Approximate values from a learned model for known or invented materials (not calculations)

ML-HSE06 + SOC run on In0.3125Al0.6875As0.375Sb0.625/In0.125Al0.625Ga0.25P interface, coherently strained to (001)-oriented GaAs (remark: this method failed a lab check) finished: barrier height for holes going from In0.3125Al0.6875As0.375Sb0.625 to In0.125Al0.625Ga0.25P = 1.35 eV
ML-r2SCAN+rVV10 run on NaBr(100) (Fm-3m) on a SiGe(110) (F-43m) substrate (remark: this method failed a lab check) finished: ideal work of separation = 0.22 J/m²
ML-r2SCAN+U run on FrLiWF6 (P41) finished: conduction-band effective mass = 31 m0
ML-r2SCAN+rVV10 with HSE06 band edges run on SrBi2O4(100) (C2/m)/KF(100) (Fm-3m) heterojunction, fit 2 finished: barrier height for holes going from SrBi2O4 to KF = 2.89 eV
ML-r2SCAN+rVV10 run on Ag2CdSiTe4 (No. 82) finished: direction-averaged phonon thermal conductivity of the isotopically pure crystal at 300 K from the Boltzmann transport equation with r2SCAN = 0.73 W/(m·K)
ML-r2SCAN+rVV10 with HSE06 band edges run on Hf(0001) bonded to BeAl2O4(101) finished: n-type Schottky barrier = 3.73 eV
ML-r2SCAN+rVV10 run on a-WSbSe (atomic ratio W:Sb:Se = 21:23:56) (remark: a learned potential made the glass) finished: elastic modulus = 31.2 GPa
ML-r2SCAN, quasi-harmonic to first order run on As3Se4 (No. 157) finished: average linear CTE at 300 K (r2SCAN) = 19.0 10⁻⁶/K
ML-r2SCAN+rVV10 run on NaCl(100) (Fm-3m) on a MgGeN2(010) (Pna2_1) substrate (remark: this method failed a lab check) finished: ideal work of separation = 0.69 J/m²
ML-r2SCAN run on Na2Cr3NbSe8 (P2/m) finished: predicted bandgap energy = 0.12 eV
ML-r2SCAN+rVV10 with HSE06 band edges run on MoO3 (molybdic oxide) (No. 62), point defect Nb_{Mo} (remark: further charges may be stable) finished: ε(0/−) − Ev = 1.51 eV
ML-r2SCAN run on Sm6Y12In3Rh7 (No. 216) (remark: 4f levels left out) finished: predicted bandgap energy = 0.00 eV
ML-HSE06 + SOC run on ZnSTe (37.5% Te)/InAlAs (50% In) interface, coherently strained to (001)-oriented AlP (remark: this method failed a lab check) finished: barrier height for electrons going from ZnS0.625Te0.375 to In0.5Al0.5As = -0.31 eV
an ML model of a dielectric-dependent hybrid + SOC run on β-Al0.75In0.5Ga0.75O3/β-Al0.25In0.5Ga1.25O3 on β-Ga2O3(010) (remark: this method failed a lab check) finished: barrier height for electrons going from β-Al0.75In0.5Ga0.75O3 to β-Al0.25In0.5Ga1.25O3 = -0.27 eV
ML-r2SCAN+rVV10 run on Eu8MgCd3As4Te6 (Pm), neutral Te vacancy, Te-rich finished: formation energy E_f = 4.04 eV
ML-r2SCAN+D3 run on a-GaSbTeS (atomic ratio Ga:Sb:Te:S = 13:25:17:45) (remark: a learned potential made the glass) finished: predicted bandgap energy with band tails omitted = 1.40 eV